Machine-learning estimates, not calculations

Pm-3m HoTl(100) on P63/mmc Pm(0001) | ML-r2SCAN+rVV10 | work of separation: 2.25 J/m²
orthorhombic HfSi(001)/tetragonal Sn(101) interface | ML-r2SCAN+rVV10 | work of separation: 1.87 J/m²
antiperovskite Na3OCl(100)/rhombohedral Bi2Te3(0001) interface | ML-r2SCAN+rVV10 | work of separation: 0.38 J/m²
hexagonal Ti(0001)/tetragonal BaTiO3(110) interface | ML-r2SCAN+rVV10 (remark: this method failed a lab check: work of separation) | work of separation: 2.8 J/m²